Surrogate-model predictions

Calculations on the TaSb2(20-1)/ZrS2(0001) interface with surrogate r2SCAN+rVV10 (remark: this method failed a lab check: work of separation) yield a W_sep of 0.35 J m⁻².